Estimated by a model fitted to DFT

{"formula": "Ni(100)/Sc5Ge3(10-10) junction", "xc": "ML-r²SCAN+rVV10", "interfacial work of separation [J/m^2]": 4.07}
{"formula": "SrRuO3(010)/IrGe(001) junction", "xc": "ML-r²SCAN+rVV10", "interfacial work of separation [J/m^2]": 1.92}
{"formula": "NbC(100)/NdCd(100) junction", "xc": "ML-r²SCAN+rVV10", "interfacial work of separation [J/m^2]": 2.19}
{"formula": "Fm-3m PtSn2(110) on Fm-3m ZrN(100)", "xc": "ML-r²SCAN+rVV10", "interfacial work of separation [J/m^2]": 1.59}
{"formula": "Ag2GeS3(110)/CdTe(100) junction", "xc": "ML-r²SCAN+rVV10", "interfacial work of separation [J/m^2]": 0.67}
{"formula": "TiIr3(110)/ZnSnP2(110) junction", "xc": "ML-r²SCAN+rVV10", "remark": "this method failed a lab check: work of separation", "interfacial work of separation [J/m^2]": 3.93}
{"formula": "Fe3Si(110)/ScAl3(100) junction", "xc": "ML-r²SCAN+rVV10", "interfacial work of separation [J/m^2]": 3.35}
{"formula": "YbPd(111)/Pt3Ge(101) junction", "xc": "ML-r²SCAN+rVV10", "interfacial work of separation [J/m^2]": 3.16}